Estimates for ideal, clean interfaces

ML-estimated r2SCAN+rVV10 predicts that the rhombohedral NaHF2(11-20)/trigonal BaMg2As2(0001) interface has a work of separation (WoS) of 0.67 J m⁻².